# Estimates from a network trained on simulations

Cd2Na3SbO6 in No. 1 / ML-DD-r2SCANH with spin-orbit coupling / lowest direct band-to-band transition energy minus band gap in DD-r2SCANH 0.180 eV
ThZn4Sc2O4S5 in No. 115 / ML-DD-r2SCANH with spin-orbit coupling / lowest direct band-to-band transition energy minus band gap in DD-r2SCANH 0.011 eV
BaAu2SnS4 in Pban / ML-DD-r2SCANH with spin-orbit coupling / lowest direct band-to-band transition energy minus band gap in DD-r2SCANH 0.066 eV
Li5ScIn3GaO7 in P1 / ML-DD-r2SCANH / lowest direct band-to-band transition energy minus band gap in DD-r2SCANH 0.397 eV
double perovskite TaGaCa2O6 / ML-DD-r2SCANH with spin-orbit coupling / lowest direct band-to-band transition energy minus band gap in DD-r2SCANH 0.074 eV
CaNiSi2O6 in C2/c / ML-DD-r2SCANH with spin-orbit coupling / lowest direct band-to-band transition energy minus band gap in DD-r2SCANH 0.049 eV
RbY3F10 in Fm-3m / ML-DD-r2SCANH with spin-orbit coupling / lowest direct band-to-band transition energy minus band gap in DD-r2SCANH 0.006 eV
AsAlTeSe in No. 19 / ML-DD-r2SCANH with spin-orbit coupling / lowest direct band-to-band transition energy minus band gap in DD-r2SCANH 0.061 eV
Ag3Zn2Zr2LiSe8 in No. 2 / ML-DD-r2SCANH with spin-orbit coupling / lowest direct band-to-band transition energy minus band gap in DD-r2SCANH 0.074 eV
Na2La5Tl3Se4O6 in R3m / ML-DD-r2SCANH with spin-orbit coupling / lowest direct band-to-band transition energy minus band gap in DD-r2SCANH 0.033 eV
Na4Li2Bi12O21 in P-1 / ML-DD-r2SCANH with spin-orbit coupling / lowest direct band-to-band transition energy minus band gap in DD-r2SCANH 0.066 eV
BeAl2Se4 in Pmn21 / ML-DD-r2SCANH with spin-orbit coupling / lowest direct band-to-band transition energy minus band gap in DD-r2SCANH 0.002 eV
LaCuTeSe in No. 17 / ML-DD-r2SCANH with spin-orbit coupling / lowest direct band-to-band transition energy minus band gap in DD-r2SCANH 0.006 eV
LiMgPO4 in P31c / ML-DD-r2SCANH with spin-orbit coupling / lowest direct band-to-band transition energy minus band gap in DD-r2SCANH 0.002 eV
chalcopyrite SnMgSb2 / ML-DD-r2SCANH with spin-orbit coupling / lowest direct band-to-band transition energy minus band gap in DD-r2SCANH 0.004 eV
MgBPTe in No. 31 / ML-DD-r2SCANH with spin-orbit coupling / lowest direct band-to-band transition energy minus band gap in DD-r2SCANH 0.020 eV
Tl5Li3P4S12 in No. 2 / ML-DD-r2SCANH with spin-orbit coupling / lowest direct band-to-band transition energy minus band gap in DD-r2SCANH 0.074 eV
K4TeCl2 in No. 141 / ML-DD-r2SCANH with spin-orbit coupling / lowest direct band-to-band transition energy minus band gap in DD-r2SCANH 0.016 eV
Cd3NbB22Sb3O43 in No. 12 / ML-DD-r2SCANH with spin-orbit coupling / lowest direct band-to-band transition energy minus band gap in DD-r2SCANH 0.036 eV
Pd3SnBa2S3 in No. 198 / ML-DD-r2SCANH with spin-orbit coupling / lowest direct band-to-band transition energy minus band gap in DD-r2SCANH 0.044 eV
LaAcO2Te in P3m1 / ML-DD-r2SCANH with spin-orbit coupling / lowest direct band-to-band transition energy minus band gap in DD-r2SCANH 0.143 eV
NaZn4Fe2Se5S2 in R-3m / ML-DD-r2SCANH with spin-orbit coupling / lowest direct band-to-band transition energy minus band gap in DD-r2SCANH 0.062 eV
Sn2Ga4Tl3Al3As12 in No. 82 / ML-DD-r2SCANH with spin-orbit coupling / lowest direct band-to-band transition energy minus band gap in DD-r2SCANH 0.050 eV
MgK2Te2 in No. 72 / ML-DD-r2SCANH with spin-orbit coupling / lowest direct band-to-band transition energy minus band gap in DD-r2SCANH 0.011 eV
K6SeS2 in No. 71 / ML-DD-r2SCANH with spin-orbit coupling / lowest direct band-to-band transition energy minus band gap in DD-r2SCANH 0.016 eV
SbTe2 in No. 12 / ML-DD-r2SCANH with spin-orbit coupling / lowest direct band-to-band transition energy minus band gap in DD-r2SCANH 0.096 eV
Cu3KS2 in No. 166 / ML-DD-r2SCANH with spin-orbit coupling / lowest direct band-to-band transition energy minus band gap in DD-r2SCANH 0.006 eV
CaBa2As2 in No. 14 / ML-DD-r2SCANH with spin-orbit coupling / lowest direct band-to-band transition energy minus band gap in DD-r2SCANH 0.020 eV
LiBiS2 in Pna21 / ML-DD-r2SCANH with spin-orbit coupling / lowest direct band-to-band transition energy minus band gap in DD-r2SCANH 0.040 eV
CaLa4O7 in Pnma / ML-DD-r2SCANH / lowest direct band-to-band transition energy minus band gap in DD-r2SCANH 0.016 eV
Ag3Sn5P6 in I-43m / ML-DD-r2SCANH with spin-orbit coupling / lowest direct band-to-band transition energy minus band gap in DD-r2SCANH 0.036 eV
CsScF4 in I41/a / ML-DD-r2SCANH / lowest direct band-to-band transition energy minus band gap in DD-r2SCANH 0.009 eV